ML-r²SCAN predicts that olivine-type NaSmGeO<sub>4</sub> (remark: without LO-TO splitting) has a highest Γ-point phonon frequency of 829 1/cm.
ML-PBE0 gives RhScO<sub>3</sub> in P6<sub>3</sub>cm (remark: without LO-TO splitting) a highest Γ-point phonon frequency of 705 1/cm.
ML-r²SCAN+U gives CaMnO<sub>2</sub> in R-3m (remark: without LO-TO splitting) a highest Γ-point phonon frequency of 485 1/cm.
ML-r²SCAN predicts that Zr<sub>7</sub>TaC<sub>8</sub> in Fm-3m (remark: without LO-TO splitting) has a highest Γ-point phonon frequency of 685 1/cm.
ML-r²SCAN+U gives Al3Ga3FeO10 in I41/amd (remark: without LO-TO splitting) a highest Γ-point phonon frequency of 811 1/cm.
ML-r²SCAN predicts that Al<sub>2</sub>Ti<sub>2</sub>SnGe<sub>2</sub>O<sub>13</sub> in P312 (remark: without LO-TO splitting) has a highest Γ-point phonon frequency of 843 1/cm.
ML-r²SCAN+U gives MnPtO<sub>3</sub> in C2/c (remark: without LO-TO splitting) a highest Γ-point phonon frequency of 662 1/cm.
ML-PBE0 predicts that RaSrDy<sub>4</sub>O<sub>8</sub> in Pmc2<sub>1</sub> (remark: without LO-TO splitting) has a highest Γ-point phonon frequency of 628 1/cm.
ML-r²SCAN+rVV10 predicts that AgCdGaS3 in Cm (remark: without LO-TO splitting) has a highest Γ-point phonon frequency of 373 1/cm.
ML-r²SCAN gives Zn2OSe in I-42d (remark: without LO-TO splitting) a highest Γ-point phonon frequency of 461 1/cm.
ML-HSE06+D3 predicts that BiSbOSe<sub>2</sub> in C2/m (remark: without LO-TO splitting) has a highest Γ-point phonon frequency of 560 1/cm.
ML-r²SCAN gives Ni<sub>5</sub>Pd<sub>3</sub> in I4/mcm (remark: without LO-TO splitting) a highest Γ-point phonon frequency of 272 1/cm.